Surrogate-model predictions for real and hypothetical materials:

When the Ga0.75In0.25Sb/In0.0625Al0.75Ga0.1875Sb heterojunction on a (001) InAs substrate is calculated with ML-HSE06 + spin-orbit coupling (remark: this method failed a lab check), the hole barrier from the first layer into the second is 0.39 eV. We ran ML-HSE06 + spin-orbit coupling on In0.125Al0.8125Ga0.0625N/Al0.0625Ga0.9375N on GaN(0001) (remark: this method failed a lab check) and found that its hole barrier from the first layer into the second is -0.36 eV. When the Zn0.5Hg0.5S/GaSb0.1875As0.8125 heterojunction on a (001) GaAs substrate is calculated with ML-HSE06 + spin-orbit coupling (remark: this method failed a lab check), the hole barrier from the first layer into the second is -1.26 eV. When the InP0.3125As0.6875/GaP0.5625N0.4375 heterojunction on a (110) InP substrate is calculated with ML-HSE06 + spin-orbit coupling (remark: this method failed a lab check), the hole barrier from the first layer into the second is 0.14 eV.